These calculated values have been blurred a little, so none is exact.

With exchange and correlation described by approximate r2SCAN meta-GGA, the minimum energy found with respect to the nearest pair for charge +2 and defect–defect distance 4.16 Å for a nearest-neighbor F_O–Zr_Al pair in α-aluminium oxide is -0.12 eV.
Q: What is the approximate HSE06 hybrid DFT complex binding energy for Li_Al′ + Sc_Al^× -> (Li_Al-Sc_Al)′ (positive means attraction) for a nearest-neighbor Li_Al–Sc_Al pair in AlN (aluminium nitride)? A: 0.23 eV.
The approximate r2SCAN meta-GGA prediction for the segregation energy from bulk GaN of interfacial Sc occupying Al or Ga lattice sites in the Al0.25Ga0.75N/GaN(0001) heterostructure (2.85 × 10¹⁴ atoms per square centimeter) is 0.0 eV.
Checked the approximate HSE06 with spin–orbit coupling ΔE_seg (bulk reference) for a-Ti0.33Si0.67/Si (contact sample 4, dopant: B_Si, plane 5, site 2, NN: 4 Si) and got -0.3 eV.
If approximate HSE06 with spin–orbit coupling is used for a-Ti0.50Si0.50/Si (wide contact sample 6, dopant: As_Si, plane 4, site 6, NN: 4 Si), the resulting ΔE_seg (bulk reference) is -0.54 eV.
Approximate HSE06 (VASP, unrelaxed) puts the ΔE_seg (bulk reference) for a-Ti0.50Si0.50/Si (contact sample 14, dopant: Sb_Si, plane 3, site 4, NN: 4 Si) at about -0.66 eV.
What does approximate r2SCAN+rVV10 with HSE06 band edges give for the VBO (bottom layer − the top layer) of a bilayer with PbFI on top of PbI2 (remark: this method failed a lab check: barrier for holes)? about 0.3 eV.
Checked the approximate r2SCAN meta-GGA minimum energy found with respect to the nearest pair for charge +2 and defect–defect distance 3.92 Å for a nearest-neighbor F_O–Nb_Hf pair in baddeleyite-type hafnium dioxide and got -0.20 eV.
In the case of a nearest-neighbor C_O–La_Zr pair in ordered Hf0.5Zr0.5O2 (Pc, monoclinic, atomically ordered alloy), the complex binding energy for C_O^• + La_Zr′ -> (C_O-La_Zr)^× (positive means attraction) from approximate PBE0 is 0.57 eV.
Turning to P-43m Cu3TaSe4(100) on P4/nmm Ba2OTe(001), the approximate r2SCAN+rVV10 with HSE06 band edges CBO (film − the substrate) amounts to -0.17 eV.
